Estimated by a model fitted to DFT

Ti5Se4(100) deposited on zirconium ditelluride (0001)
functional: ML-predicted r²SCAN+rVV10
interface separation energy: 0.4 J/m2

yttrium monoselenide (100) deposited on dihafnium silicide (001)
functional: ML-predicted r²SCAN+rVV10
interface separation energy: 1.96 J/m2

P6/mmm CoSn(10-10) on P63/mmc Er(0001)
functional: ML-predicted r²SCAN+rVV10
interface separation energy: 3.37 J/m2

P63/mmc Cd(10-10) on Pm-3m TiTc(110)
functional: ML-predicted r²SCAN+rVV10
interface separation energy: 2.47 J/m2

cadmium(10-10) deposited on Co2FeSi(110)
functional: ML-predicted r²SCAN+rVV10
interface separation energy: 2.17 J/m2

P4/mmm NbRu(110) on Pm-3m ZrIr3(100)
functional: ML-predicted r²SCAN+rVV10
interface separation energy: 6.64 J/m2

CoPt(100) deposited on tantalum triselenide (10-1)
functional: ML-predicted r²SCAN+rVV10
interface separation energy: 1.34 J/m2

LaGa2(0001) deposited on cubic zinc sulfide (110)
functional: ML-predicted r²SCAN+rVV10
remark: this method failed a lab check: work of separation
interface separation energy: 1.62 J/m2

Gd2BiO2(103) deposited on germanium selenide (100)
functional: ML-predicted r²SCAN+rVV10
remark: this method failed a lab check: work of separation
interface separation energy: 0.7 J/m2

Ga(010) on Li2O(110) (antifluorite structure)
functional: ML-predicted r²SCAN+rVV10
remark: this method failed a lab check: a work of adhesion's change between two substrates
work of interfacial separation per unit area: 0.87 J/m2

Pm-3m SrHg(110) on I41/amd Mo2N(100)
functional: ML-predicted r²SCAN+rVV10
interface separation energy: 1.85 J/m2

Al3Sc(111) on vanadium disilicide (0001)
functional: ML-predicted r²SCAN+rVV10
remark: this method has passed no lab check, and failed one on pairs that react
work of interfacial separation per unit area: 2.85 J/m2